Estimated by a model fitted to DFT

HfO2 (Pca21), Be on Hf's site next to Si on O's site | ML-HSE06 (remark: shallow levels aren't counted) | (0/2-) defect level above the top of the valence band: 3.72 eV
monoclinic ZrO2 (P21/c), Li on Zr's site next to N on O's site | ML-estimated HSE06 (remark: shallow levels aren't counted) | (2+/+) defect level above the top of the valence band: 1.68 eV
4H-SiC (P63mc), Ca on Si's site next to Ca on Si's site | ML-predicted HSE06 (remark: shallow levels aren't counted) | (2-/3-) defect level above the top of the valence band: 1.83 eV
θ-Al2O3 (C2/m), nitrogen at an interstitial site paired with substitutional tantalum on the aluminum site (N_{i}–Ta_{Al}) | estimated HSE06 (remark: shallow levels aren't counted) | (3+/2+) defect level above the top of the valence band: 0.74 eV
ordered Hf0.5Zr0.5O2 (Pc), substitutional tungsten on the hafnium site paired with substitutional selenium on the oxygen site (WHf–SeO), chemically ordered alloy | ML-predicted HSE06 (remark: shallow levels aren't counted) | (-/2-) defect level above the top of the valence band: 4.79 eV